Properties predicted by machine learning for materials that may not exist (not simulated directly):

Ca2 In2 O5 in Ima2, 300 K
functional: ML-r2SCAN
lattice thermal conductivity κ_pure of isotopically pure material: 2.9 W/m·K